Approximate values from a learned model for real and hypothetical materials (not calculations)

BaHf0.5Sn0.5O3/K0.5Na0.5Ta0.25Nb0.75O3 heterojunction, strained to LaLuO3 (001) / an ML model of a dielectric-dependent hybrid + spin-orbit coupling (remark: this method failed a lab check) / CBO (second layer − the first layer) -3.1 eV
β-Al0.5Ga1.5O3/β-Al0.5In0.25Ga1.25O3 heterojunction, strained to β-Al1.25In0.5Ga0.25O3 (001) / an ML model of a dielectric-dependent hybrid + spin-orbit coupling (remark: this method failed a lab check) / CBO (second layer − the first layer) -0.2 eV
BiAl0.75Sc0.25O3/AgTaO3 heterojunction, strained to YGaO3 (001) / an ML model of a dielectric-dependent hybrid + spin-orbit coupling (remark: this method failed a lab check) / CBO (second layer − the first layer) 0.0 eV
β-Ga2O3/β-Al1.5Ga0.5O3 heterojunction, strained to β-Al0.25Ga1.75O3 (001) / an ML model of a dielectric-dependent hybrid + spin-orbit coupling (remark: this method failed a lab check) / CBO (second layer − the first layer) 1.3 eV
NaNbO3/YSc0.25In0.75O3 heterojunction, strained to AgTaO3 (001) / an ML model of a dielectric-dependent hybrid + spin-orbit coupling (remark: this method failed a lab check) / CBO (second layer − the first layer) 2.3 eV
KTa0.75Nb0.25O3/PbZr0.5Ti0.5O3 heterojunction, strained to GdScO3 (001) / an ML model of a dielectric-dependent hybrid + spin-orbit coupling (remark: this method failed a lab check) / CBO (second layer − the first layer) 0.7 eV
β-In0.5Ga1.5O3/β-Al1.25In0.5Ga0.25O3 on β-In0.25Ga1.75O3(−201) / an ML model of a dielectric-dependent hybrid + spin-orbit coupling (remark: this method failed a lab check) / CBO (second layer − the first layer) 0.8 eV
β-In0.25Ga1.75O3/β-Al1.5Ga0.5O3 heterojunction, strained to β-Ga2O3 (010) / an ML model of a dielectric-dependent hybrid + spin-orbit coupling (remark: this method failed a lab check) / CBO (second layer − the first layer) 1.7 eV
β-Al0.25In0.5Ga1.25O3/β-Al1.5In0.25Ga0.25O3 heterojunction, strained to β-Ga2O3 (−201) / an ML model of a dielectric-dependent hybrid + spin-orbit coupling (remark: this method failed a lab check) / CBO (second layer − the first layer) 1.0 eV
Sr0.5Pb0.5SnO3/PbHf0.75Ti0.25O3 heterojunction, strained to SrTiO3 (001) / an ML model of a dielectric-dependent hybrid + spin-orbit coupling (remark: this method failed a lab check) / CBO (second layer − the first layer) -0.1 eV
β-Al0.5Ga1.5O3/β-Al1.25In0.25Ga0.5O3 on β-AlGaO3(−201) / an ML model of a dielectric-dependent hybrid + spin-orbit coupling (remark: this method failed a lab check) / CBO (second layer − the first layer) 0.4 eV
BaZr0.5Sn0.5O3/SrZrO3 on PrScO3(001) / an ML model of a dielectric-dependent hybrid + spin-orbit coupling (remark: this method failed a lab check) / CBO (second layer − the first layer) -0.7 eV